| Compound | Space group | System | Functional | Remark | Result |
|---|---|---|---|---|---|
| Mg3In2N4(010) slab | #52 | from the bulk band edges | ML-HSE06 | - | ionization potential 5.05 eV |
| film of Pnna SnWO4 (010) on I-42d CuAlS2 (110) | - | - | ML-r2SCAN+rVV10 with HSE06 band edges | - | band offset VBM(film) − VBM(substrate) -0.21 eV |
| SrAgScS2O | Cmcm | - | ML-r2SCAN+rVV10 | - | hole mass 0.91 m₀ |
| Cu5MnRh6O13(10-10) slab | #187 | - | ML-r2SCAN | - | γ_surf 1.31 J m-2 |
| interface between TiGa3 and GaSb (110) | - | - | ML-r2SCAN | - | energy per unit interface area 1.09 J m-2 |
| interface between Yb and Ge (110) | - | - | ML-r2SCAN with HSE06 band edges | this method failed a lab check | n-type SBH 0.60 eV |
| amorphous 91.3MgO-6La2O3-2.7Ta2O5 (mol%) | - | - | ML-r2SCAN | a learned potential made the glass | low-frequency dielectric constant 13.3 |
| Zn0.75Cd0.25S0.75Te0.25/MgS heterostructure (substrate: GaAs0.4375P0.5625(001)) | - | - | ML-HSE06 + SOC | this method failed a lab check | band offset VBM(first layer) − VBM(second layer) 1.92 eV |